Surrogate-model predictions

## YbSi2(11-20) (P6/mmm) on a Nb(110) (Im-3m) substrate
surrogate r2SCAN+rVV10 results
work of separation: 3.1 J/m²

## Ir(111) (Fm-3m) on a LuVO4(100) (I4_1/amd) substrate
surrogate r2SCAN+rVV10 results
remark: this method failed a lab check: work of separation
work of separation: 1 J/m²

## NbGe2(10-11) (P6_222) on a ZrS(001) (P4/nmm) substrate
surrogate r2SCAN+rVV10 results
work of separation: 1 J/m²

## P4/mcc TaTe4(110) on Pm-3m ScPt(110)
surrogate r2SCAN+rVV10 results
work of separation: 1.4 J/m²

## Immm K2PtS2(011) on Fm-3m LiI(110)
surrogate r2SCAN+rVV10 results
work of separation: 0.3 J/m²

## Fm-3m PbS(100) on F-43m TiCoSb(100)
surrogate r2SCAN+rVV10 results
work of separation: 1.8 J/m²

## NiSi(001) (Pnma) on a Ca3BiN(100) (Pm-3m) substrate
surrogate r2SCAN+rVV10 results
remark: this method failed a lab check: work of separation
work of separation: 2.3 J/m²

## VB2(10-11) (P6/mmm) on an Au(111) (Fm-3m) substrate
surrogate r2SCAN+rVV10 results
work of separation: 2.2 J/m²

## CoPt(001) (P4/mmm) on a Re(10-10) (P6_3/mmc) substrate
surrogate r2SCAN+rVV10 results
work of separation: 5.1 J/m²

## CuZn(110) on a HfC(110) substrate
surrogate r2SCAN+rVV10 results
remark: this method has passed no lab check, and failed one on pairs that react
work of separation: 3.5 J/m²

## Fm-3m Ag(100) on Pm-3m PbTiO3(110)
surrogate r2SCAN+rVV10 results
remark: this method failed a lab check: work of separation
work of separation: 0.9 J/m²

## Cu3Au(111) on Ti-ended Ti3AlC2(0001) (312 MAX structure)
surrogate r2SCAN+rVV10 results
remark: this method has passed no lab check, and failed one on pairs that react
work of separation: 4 J/m²